Estimates for ideal, clean interfaces

## hexagonal Co(10-11)/trigonal Sb$_2$Te(0001)
ML-estimated r²SCAN+rVV10 results
work of separation: 1.58 J/m²

## cubic MnS(100)/orthorhombic ZnSiN$_2$(010)
ML-estimated r²SCAN+rVV10 results
work of separation: 1.85 J/m²

## Cu$_3$Au(111) in contact with TiSi$_2$(001) (C54 type)
ML-estimated r²SCAN+rVV10 results
remark: this method has passed no lab check, and failed one on pairs that react
work of separation: 3.07 J/m²

## Im-3m Mo(100) on Immm Ti3B4(001)
ML-estimated r²SCAN+rVV10 results
work of separation: 6.46 J/m²

## P63/mmc CuScO2(11-20) on F-43m GaP(100)
ML-estimated r²SCAN+rVV10 results
work of separation: 1.37 J/m²

## A15 Nb$_3$Au(100)/cubic HfO$_2$(110)
ML-estimated r²SCAN+rVV10 results
remark: this method failed a lab check: work of separation
work of separation: 2.84 J/m²

## tetragonal MnPd(101)/hexagonal Tc(10-11)
ML-estimated r²SCAN+rVV10 results
work of separation: 4.04 J/m²

## Pm-3m TmTl(100) on P63/mmc Sr(10-11)
ML-estimated r²SCAN+rVV10 results
work of separation: 1.72 J/m²

## cubic ScAl$_3$(111)/orthorhombic ScAlN$_2$(100) [wurtzite (11-20)]
ML-estimated r²SCAN+rVV10 results
remark: this method failed a lab check: work of separation
work of separation: 2.06 J/m²

## trigonal PtSe$_2$(0001)/hexagonal MoS$_2$(0001)
ML-estimated r²SCAN+rVV10 results
remark: this method failed a lab check: work of separation
work of separation: 0.32 J/m²

## orthorhombic ScGe(010)/tetragonal CrO$_2$(101)
ML-estimated r²SCAN+rVV10 results
work of separation: 3.38 J/m²

## cubic VN(100)/cubic KBr(100)
ML-estimated r²SCAN+rVV10 results
remark: this method failed a lab check: work of separation
work of separation: 0.35 J/m²

## hexagonal Ti$_2$AlC(0001)/hexagonal Ba$_4$Ta$_2$O$_9$(0001)
ML-estimated r²SCAN+rVV10 results
remark: this method failed a lab check: work of separation
work of separation: 0.48 J/m²

## Fm-3m Co(100) on I-4 Cu2ZnSnS4(100)
ML-estimated r²SCAN+rVV10 results
remark: this method failed a lab check: work of separation
work of separation: 2.2 J/m²

## hexagonal NbB$_2$(10-11)/hexagonal YGa$_2$(11-20)
ML-estimated r²SCAN+rVV10 results
work of separation: 2.41 J/m²

## P63mc CdS(0001)A on P4/mmm K2PdCl4(100)
ML-estimated r²SCAN+rVV10 results
work of separation: 0.25 J/m²

## orthorhombic ScSi(010)/hexagonal AlN(11-20)
ML-estimated r²SCAN+rVV10 results
remark: this method failed a lab check: work of separation
work of separation: 1.59 J/m²

## R-3c GaF3(10-14) on P-43m Cu3TaTe4(110)
ML-estimated r²SCAN+rVV10 results
work of separation: 0.67 J/m²

## I4/mcm Ni2B(110) on Cmcm HfTe5(010)
ML-estimated r²SCAN+rVV10 results
work of separation: 1.79 J/m²

## tetragonal MnF$_2$(100)/orthorhombic PbZrO$_3$(100)
ML-estimated r²SCAN+rVV10 results
work of separation: 0.62 J/m²

## I4/mcm W2B(001) on I4/mmm Ba2ZrS4(001)
ML-estimated r²SCAN+rVV10 results
remark: this method failed a lab check: work of separation
work of separation: 1.86 J/m²

## cubic TaN(100)/monoclinic ZrS$_3$(001)
ML-estimated r²SCAN+rVV10 results
remark: this method failed a lab check: work of separation
work of separation: 1.41 J/m²

## hexagonal NbSe$_2$(0001)/tetragonal Ca$_4$As$_2$O(101)
ML-estimated r²SCAN+rVV10 results
remark: this method failed a lab check: work of separation
work of separation: 0.93 J/m²

## P63/mmc MnSb(10-11) on Fdd2 Ag2O3(010)
ML-estimated r²SCAN+rVV10 results
remark: this method failed a lab check: work of separation
work of separation: 4.28 J/m²